Source of all values: a machine-learned model estimating the named method's output, not calculations or measurements. Some random noise has been added.

Our ML-estimated r2SCAN estimate of the interfacial segregation energy (energy at the preferred interface site, taking the semiconductor interior as zero) for one sulfur atom in place of a host Si atom at the interface between Rh2Si and Si(110) (remark: an idealized interface) is -2.1 eV.
The entry for the complex formed by the vanadium interstitial and the N interstitial in rutile (titanium(IV) oxide) records the ML-estimated HSE06 complex binding energy for neutral defects (energy cost of separating the pair) as 3.4 eV.
In this work, the separation energy per unit area (after relaxation, impurity kept on the side that minimizes the energy) for Al(111) in contact with TiSi2(010) (C49 type) across an interface containing aluminum at a coverage of 0.56 ML (remark: not checked against measurements) at the ML-estimated r2SCAN level is about 1.6 J m-2.
Next is the In(101)/MoSi-terminated A15-type Mo3Si(001) interface after the addition of hydrogen at 3.4 atoms per nm² (remark: this method has passed no lab check, and failed one on pairs that react), where ML-estimated r2SCAN+rVV10 puts the relaxed work of separation (impurity left on the energetically preferred surface) at about 1.5 J m-2.
Modelling a Mg–Al defect pair (Mg_{Ga}–Alᵢ) in zinc-blende GaSb with ML-estimated HSE06, one finds that the Eb for neutral pair from neutral constituents (positive if bound) is about 1.1 eV.
The ML-estimated r2SCAN segregation energy per dopant atom for an interface between Ca and Si(111) containing the Zn_Si substitutional defect (remark: an idealized interface) is -1.44 eV.
System: the Sb(0001)-on-TiSi2(111) (C54 type) interface carrying chromium at a dose of 8.9e14 cm^-2 (remark: not checked against measurements); functional: ML-estimated r2SCAN; relaxed work of separation (impurity left on the energetically preferred surface): about 1.82 J m-2.
This section concerns chromium at an interstitial site at the plane of contact between Ga and Si(110) (remark: an idealized interface), whose segregation energy (energy change on moving the dopant from inside the semiconductor to its most stable interface site) in ML-estimated r2SCAN is about -1.6 eV.
According to ML-estimated r2SCAN, the relaxed work of adhesion for an overlayer of Ti(0001) on rutile-type ZnF2(100) with phosphorus at 11.0 atoms per nm² at the buried interface (remark: not checked against measurements) equals 0.6 J m-2.
In the ML-estimated r2SCAN description of an interface between YAs and Si(100) containing interstitial nitrogen (remark: an idealized interface), the bulk-to-interface transfer energy (dopant energy at the best interface site minus that in the semiconductor) is about -2.57 eV.
Applied to ZrO2(001) (tetragonal zirconia type) coated with Pt(111), with silicon at an areal density of 7.7 nm^-2 at the boundary (remark: not checked against measurements), ML-estimated r2SCAN gives the work of separation as about 0.8 J m-2.
If you need the segregation energy (minimum dopant energy over interface sites minus its energy within the semiconductor) for a substitutional bismuth atom located at the Si(110)/HfRu boundary (remark: an idealized interface), ML-estimated r2SCAN gives -1.69 eV.
The relaxed separation work obtained with ML-estimated r2SCAN for the Ag(001)/molybdenum disilicide-type WSi2(001) interface with nitrogen at a dose of 7.6e14 cm^-2 (remark: not checked against measurements) is 1.3 J m-2.
